{"compound": "NiGa2S4 (nickel gallium sulfide)", "space_group": "P-3m1, #164", "method": "ML-r2SCAN+rVV10", "largest local moment [μB]": 1.4}
{"compound": "KNiO2", "space_group": "P-1", "method": "ML-r2SCAN meta-GGA", "largest local moment [μB]": 0.8}
{"compound": "Li5Mg2Fe3P5", "space_group": "P321, #150", "method": "ML-r2SCAN meta-GGA", "largest local moment [μB]": 2.7}
{"compound": "CrTiPd2", "space_group": "Pnma, #62", "method": "ML-r2SCAN+rVV10", "largest local moment [μB]": 3.2}
{"compound": "Ti3V6Ge5", "space_group": "P2/m", "method": "ML-r2SCAN meta-GGA", "largest local moment [μB]": 0.9}
{"compound": "CuMo4O12", "space_group": "P-1", "method": "ML-r2SCAN+U", "largest local moment [μB]": 0.5}
{"compound": "Ir2EuO7", "space_group": "P-1, #2", "method": "ML-r2SCAN+rVV10", "largest local moment [μB]": 6}
{"compound": "Mn6Co4Sn12Ru5", "space_group": "R-3m, #166", "method": "ML-r2SCAN meta-GGA", "largest local moment [μB]": 3.8}
{"compound": "Sr3Ni2TeO9", "space_group": "C2/m", "method": "ML-r2SCAN meta-GGA", "largest local moment [μB]": 1.3}
{"compound": "Ca2VO3", "space_group": "C2/m, #12", "method": "ML-r2SCAN+U", "largest local moment [μB]": 2.2}
{"compound": "Ga4V5Se12", "space_group": "P2/m, #10", "method": "ML-r2SCAN+rVV10", "largest local moment [μB]": 2.2}
{"compound": "Ni2SrCoCr2F14", "space_group": "C2/c, #15", "method": "ML-r2SCAN+U", "largest local moment [μB]": 2.6}